Estimates, from a fitted model

Table. ML-estimated heat of formation [eV/at.].
Rb6Zn3FeCl14 -1.84
ZrCr -0.04
La5Si2 -0.54
Na0.8Cs0.2IO2F2 (Cmcm) -1.49
ZrBe13 -0.20
Zn2VGe (Fm-3m) -0.13
ScFe -0.16
Co9.8Mo3.2 -0.05